Estimates for ideal, clean interfaces

Calculations on a GeSb2Te4 (0001)/hexagonal ZnS (10-10) [4H polytype] stack with estimated r2SCAN+rVV10 yield a work of separation of 0.26 J/m². With estimated r2SCAN+rVV10, we obtain for a Hf5Te4 (100)/LiC (011) stack (remark: this method failed a lab check: work of separation) a work of separation of 0.23 J/m². With estimated r2SCAN+rVV10, we obtain for Pm-3m NdZn(100) on Pm-3m SrMg(111) a work of separation of 1.76 J/m². With estimated r2SCAN+rVV10, we obtain for the Ca (001)–tungsten carbide-type TaN (10−10) interface (remark: this method has passed no lab check, and failed one on pairs that react) a work of separation of 2.1 J/m².